Task: estimate the ML-r2SCAN+rVV10 with HSE06 band edges result for PbPo(111) contacted by VB$_{2}$(10$\bar{1}$1) (remark: this method failed a lab check).
Answer: n-SBH -0.4 eV

Task: estimate the ML-r2SCAN with HSE06 band edges result for F on O's site in Ba2InSbO6 (space group Fm-3m) (remark: further charges may be stable).
Answer: (+/0) thermodynamic transition level above the valence band edge 2.6 eV

Task: estimate the ML-r2SCANh result for monoclinic MgTiBe$_{6}$ZnO$_{10}$ (space group C2/c, No. 15) (remark: without LO-TO splitting).
Answer: highest optical phonon frequency at Γ 921 cm^-1

Q: What does ML-r2SCAN+rVV10 give for Ti3Sn3Bi2Mo2Pb3O26 (space group Pca21)?
A: The valence-band hole effective mass is 3 m_e.